{"compound": "AlMnF5", "space_group": "No. 71", "method": "ML-DFT-HSE06", "predicted VBM–CBM gap [eV]": 5.98}
{"compound": "a-HfO2 covered by Ti3La", "method": "ML-DFT-r2SCAN", "remark": "a learned potential made the glass; this method failed a lab check", "effective work function of the metal on the dielectric [eV]": 3.32}
{"compound": "interface of GaAs with GaP0.6875As0.3125, coherently strained to (110)-oriented Al0.875Ga0.125P", "method": "ML-HSE06 + spin-orbit coupling", "remark": "this method failed a lab check", "conduction band discontinuity ΔEc (positive if higher in GaAs0.3125P0.6875) [eV]": 0.20}
{"compound": "Cs3TaTe4", "space_group": "Pnma", "system": "(010) surface", "method": "an ML model of the study of adsorption in HSE06 (starting from r2SCAN's structures)", "hybrid-DFT (HSE06) adsorption energy for *H [eV]": 0.96}
{"compound": "interface of In0.375Ga0.625As0.125Sb0.875 with In0.25Al0.75As0.1875Sb0.8125, coherently strained to (001)-oriented GaSb", "method": "ML-HSE06 + spin-orbit coupling", "remark": "this method failed a lab check", "conduction band discontinuity ΔEc (positive if higher in In0.25Al0.75As0.1875Sb0.8125) [eV]": 0.72}
{"compound": "Zn2Si2AsSb3", "space_group": "No. 5", "method": "ML-HSEsol", "remark": "without LO-TO splitting", "highest optical phonon frequency at Γ [cm-1]": 391}
{"compound": "Ra9Zr3U6C2N19", "space_group": "Pmmm", "method": "ML-DFT-r2SCAN", "formation energy [eV/atom]": -1.22}
{"compound": "amorphous Mo77Si23 oxynitride with 49% N", "method": "ML-r2SCAN+rVV10", "remark": "a learned potential made the glass", "ρ [g/cm3]": 5.19}
{"compound": "Si(100)/Hf5Si3 interface, with W segregation", "method": "ML-DFT-r2SCAN", "interface energy [J m⁻²]": 0.91}
{"compound": "Sm2Ir3N6", "space_group": "No. 167", "method": "ML-r2SCAN+rVV10", "formation energy [eV/atom]": -0.53}
{"compound": "TiNb2Rh3W2", "space_group": "P4/mmm", "method": "ML-DFT-PBEsol", "room-temperature resistivity [μΩ cm]": 18.5}
{"compound": "amorphous (HfO2)0.901(Y2O3)0.099", "method": "ML-r2SCAN with HSE06's shift", "remark": "a learned potential made the glass; this method failed a lab check", "predicted Tauc bandgap Eg [eV]": 5.49}
{"compound": "CaF2", "space_group": "Fm-3m", "system": "Li on Ca's site", "method": "ML-r2SCAN with HSE06 band edges", "remark": "further charges may be stable", "(+/0) charge transition level above the VBM [eV]": 1.07}
{"compound": "K4RhTbLa2", "space_group": "No. 38", "method": "ML-DFT-r2SCAN", "shear modulus G [GPa]": 5.3}
{"compound": "Co3RuGa4", "space_group": "Pmmm", "method": "ML-DFT-r2SCAN", "formation energy [eV/atom]": -0.23}
{"compound": "ZnNb2Zr", "space_group": "No. 162", "method": "ML-DFT-r2SCAN", "predicted VBM–CBM gap [eV]": 0.00}
{"compound": "La3YO6", "space_group": "Ia-3", "system": "Ag on La's site", "method": "ML-r2SCAN with HSE06 band edges", "remark": "further charges may be stable", "(0/-) charge transition level above the VBM [eV]": 1.54}
{"compound": "CsBr(110)/Bi2In4S9(001) heterointerface, coincidence cell 2", "method": "ML-r2SCAN+rVV10 with HSE06 band edges", "valence band discontinuity ΔEv (positive if higher in CsBr) [eV]": -1.00}
{"compound": "MoBa29O32", "space_group": "No. 65", "method": "ML-DFT-r2SCAN", "optical permittivity ε_opt": 3.93}
{"compound": "amorphous Si53Y35La12 oxynitride with 36% N", "method": "ML-DFT-r2SCAN", "remark": "a learned potential made the glass", "predicted electronic band gap taking tail states into account [eV]": 3.35}
{"compound": "SrIn4Cu3Sn2", "space_group": "R-3", "method": "ML-PBEsol + spin-orbit coupling", "room-temperature resistivity [μΩ cm]": 21.1}
{"compound": "Ir6Pt2Zn8Br3", "space_group": "P-1", "system": "(001) surface", "method": "ML-RPBE", "RPBE-calculated adsorption energy E_ads for OH [eV]": 1.02}
{"compound": "HoBO2Se", "space_group": "No. 36", "system": "F(O) center", "method": "ML-DFT-HSE06", "remark": "further charges may be stable; 4f levels left out", "(0/-) charge transition level above the VBM [eV]": 2.88}
{"compound": "VBiF8", "space_group": "No. 11", "method": "ML-r2SCAN and r2SCAN+rVV10", "optical permittivity ε_opt": 3.09}